Estimates from a network trained on simulations for materials that may not exist (not calculations)

| Formula | Space group | Theory | Remark | Result |
|---|---|---|---|---|
| amorphous Si51Ge41Al8 oxide | - | ML-r²SCAN+rVV10 | a learned potential made the glass | mass density (ρ) 2.8 g/cm^3 |
| Tl₄LaCe₃S₈ | R-3m, rhombohedral | ML-r²SCAN+rVV10 | - | electron band mass 9 mₑ |
| β-(Al₀.₇₅Ga₀.₂₅)₂O₃/β-AlGaO₃ heterojunction grown on β-Al₀.₇₅Ga₁.₂₅O₃(−201) | - | an ML model of a dielectric-dependent hybrid + SOC | this method failed a lab check | conduction band lineup (second layer measured from the first layer) -0.4 eV |
| monolayer PtTe2 on ZrSiTe | - | ML-r²SCAN+rVV10 | - | unrelaxed work of separation W_sep 0.3 J/m² |